formula & symmetry & case & theory & remark & result \\
\hline
CsFe3(SeO3)2F6 & P-3m1 & - & ML-r2SCAN+U and HSE06 & - & static dielectric constant 9.1 \\
aluminum ruthenium oxide (Al31RuO48) & R3 & evaluated at temperature T = 300 K & ML-r2SCAN & - & lattice thermal conductivity without isotope scattering 16.4 W/m-K \\
monolayer WSi2N4 on Td-WTe2 & - & - & ML-r2SCAN+rVV10 with HSE06 band edges & this method failed a lab check & electron injection barrier 1.58 eV \\
Sc2MgSn intermetallic & P4/mmm & - & ML-r2SCAN & - & predicted E_gap 0.00 eV \\
iron gallium nitride (FeGa2N3) & Cmc21 & - & ML-r2SCAN & - & bulk modulus K 192 GPa \\
GaSe glass (atomic ratio Ga:Se = 22:78) & - & - & an ML model of a learned potential & - & density ρ 4.37 g/cm³ \\
NbSi on amorphous SiO2 & - & - & ML-r2SCAN & a learned potential made the glass; this method failed a lab check & WF_eff 4.23 eV \\
sodium indium selenide (NaInSe2) & I-42d & selenium on the indium site (Se_In) & ML-r2SCAN+rVV10 with HSE06 band edges & further charges may be stable & (0/-) acceptor level above the valence band 1.24 eV \\